Compound & Space group & Method & Electron density of states mass [m_e] \\
\hline
BrCd4PSe2 & I-42m & ML-r2SCAN+rVV10 & 0.127 \\
TiSnTeO6 & P-31c & ML-r2SCAN+U & 1.71 \\
H27C14N5O10 & C2/m & ML-r2SCAN+rVV10 & 7.6 \\
Ag2SeCl8 & P-1 & ML-r2SCAN+rVV10 & 2.53 \\
Cl3F11Ho3P & P-1 & ML-r2SCAN+rVV10 & 2.9 \\
C10H7ClN2 & P21/c & ML-r2SCAN+rVV10 & 6.6 \\
AcFI2 & Cmcm & ML-r2SCAN+rVV10 & 0.67 \\
Cl5CsKY & P21 & ML-r2SCAN+rVV10 & 3.5 \\